These calculated values have been blurred a little, so none is exact

compound; symmetry; system; functional; remark; result
monoclinic HfO2; P21/c; Sr on Hf's site next to Sr on Hf's site; approximate HSE06; "the host may rearrange around Sr_Hf–Sr_Hf(+1); a lower state of Sr_Hf–Sr_Hf(+1) may be missing; the host may rearrange around Sr_Hf–Sr_Hf(0)"; (+/0) level relative to the valence band maximum 0.74 eV
MgO; Fm-3m; Li on Mg's site next to interstitial H; approximate HSE06; -; pair binding energy for neutral defects (energy cost of separating the pair) 6.56 eV